Estimated by a model fitted to DFT

At the estimated r2SCAN+rVV10 level, CoAl(110)/ZnF2(110) (rutile type) (remark: this method failed a lab check: a work of adhesion's change between two substrates) shows an interfacial work of separation of 0.73 J/m². According to estimated r2SCAN+rVV10, the hexagonal LaZn5(0001)/orthorhombic Cu3Sn(100) interface has an interfacial work of separation of 2.6 J/m². According to estimated r2SCAN+rVV10, the rhombohedral Ti5Al2C3(0001)/cubic CuI(111)A interface (remark: this method failed a lab check: work of separation) has an interfacial work of separation of 1.58 J/m². At the estimated r2SCAN+rVV10 level, the rhombohedral Pd20Te7(01-12)/PbFCl-type LaSF(001) interface (remark: this method failed a lab check: work of separation) shows an interfacial work of separation of 0.99 J/m². At the estimated r2SCAN+rVV10 level, I4/mcm Hf2Ge(211) on Fm-3m PbS(111) (remark: this method failed a lab check: work of separation) shows an interfacial work of separation of 1.54 J/m². According to estimated r2SCAN+rVV10, the pyrite-type PtAs2(100)/tetragonal AgIn5Se8(001) interface has an interfacial work of separation of 0.61 J/m². At the estimated r2SCAN+rVV10 level, the tetragonal NbPd3(112)/orthorhombic CaCl2(110) interface (remark: this method failed a lab check: work of separation) shows an interfacial work of separation of 0.72 J/m². According to estimated r2SCAN+rVV10, the pyrite CuS2(100)/cubic ZnAl2O4(100) interface (remark: this method failed a lab check: work of separation) has an interfacial work of separation of 1.1 J/m². According to estimated r2SCAN+rVV10, the B32 LiGa(100)/cubic TiRu(100) interface has an interfacial work of separation of 4.14 J/m². At the estimated r2SCAN+rVV10 level, the face-centered cubic Au(100)/full-Heusler Co2MnSn(100) interface shows an interfacial work of separation of 3.76 J/m². At the estimated r2SCAN+rVV10 level, the β-Ta2N(10-10)/cubic ThN(100) interface shows an interfacial work of separation of 4.37 J/m². At the estimated r2SCAN+rVV10 level, the half-Heusler ZrCoBi(100)/antiferroelectric PbZrO3(001) interface shows an interfacial work of separation of 1.76 J/m². At the estimated r2SCAN+rVV10 level, the cubic SrTl(100)/monoclinic As2S3(010) interface (remark: this method failed a lab check: work of separation) shows an interfacial work of separation of 1.66 J/m². According to estimated r2SCAN+rVV10, the TaN(11-20) (P-62m)/hexagonal BaAg5(10-10) interface has an interfacial work of separation of 1.74 J/m². According to estimated r2SCAN+rVV10, the cubic Pd3Sn(100)/hexagonal LaBr3(10-10) interface (remark: this method failed a lab check: work of separation) has an interfacial work of separation of 0.69 J/m². According to estimated r2SCAN+rVV10, Fm-3m ScN(100) on P2/c ScNbO4(010) has an interfacial work of separation of 1.09 J/m². At the estimated r2SCAN+rVV10 level, the monoclinic TiO(20-1)/tetragonal Ti4O5(101) interface shows an interfacial work of separation of 2.16 J/m². According to estimated r2SCAN+rVV10, the cubic ScSe(100)/ReO3-type ScF3(110) interface (remark: this method failed a lab check: work of separation) has an interfacial work of separation of 0.76 J/m². According to estimated r2SCAN+rVV10, the orthorhombic ScSi(001)/matlockite-type CaHBr(001) interface (remark: this method failed a lab check: work of separation) has an interfacial work of separation of 0.35 J/m². At the estimated r2SCAN+rVV10 level, Pm-3m SmRh(100) on P41212 Ti5Si4(001) shows an interfacial work of separation of 4.58 J/m². At the estimated r2SCAN+rVV10 level, the cubic SrMg(100)/tetragonal BaMoO4(001) interface (remark: this method failed a lab check: work of separation) shows an interfacial work of separation of 0.86 J/m². According to estimated r2SCAN+rVV10, Pm-3m Pd3Sn(111) on R-3c NaNO3(0001) (remark: this method failed a lab check: work of separation) has an interfacial work of separation of 0.44 J/m². According to estimated r2SCAN+rVV10, P63/mmc K3As(0001) on P63/mmc MoSe2(0001) has an interfacial work of separation of 0.42 J/m². At the estimated r2SCAN+rVV10 level, Rh(001)/SrF2(111) (fluorite type) (remark: this method failed a lab check: a work of adhesion's change between two substrates) shows an interfacial work of separation of 0.68 J/m². At the estimated r2SCAN+rVV10 level, the wurtz-stannite Cu2MgSiSe4(010)/monoclinic GeS2(001) interface shows an interfacial work of separation of 0.21 J/m². At the estimated r2SCAN+rVV10 level, the orthorhombic V2MoO8(010)/rhombohedral Sr2NI(10-14) interface shows an interfacial work of separation of 1.96 J/m². At the estimated r2SCAN+rVV10 level, the B35 CoSn(0001)/orthorhombic BaCl2(001) interface (remark: this method failed a lab check: work of separation) shows an interfacial work of separation of 0.54 J/m². At the estimated r2SCAN+rVV10 level, the MAX-phase V2GaC(0001)/MgCu2-type ScNi2(111) interface shows an interfacial work of separation of 5.52 J/m². According to estimated r2SCAN+rVV10, the rhombohedral Ni3C(11-23)/cubic Co2MnSi(211) interface has an interfacial work of separation of 4.09 J/m². According to estimated r2SCAN+rVV10, Ba(110)/SiO2(101) (α-cristobalite structure) (remark: this method failed a lab check: a work of adhesion's change between two substrates) has an interfacial work of separation of 0.35 J/m². At the estimated r2SCAN+rVV10 level, the rhombohedral KLuS2(10-14)/cubic PbF2(110) interface shows an interfacial work of separation of 0.79 J/m². At the estimated r2SCAN+rVV10 level, the rhombohedral perovskite LaCuO3(11-20)/cubic YPo(100) interface shows an interfacial work of separation of 3.77 J/m².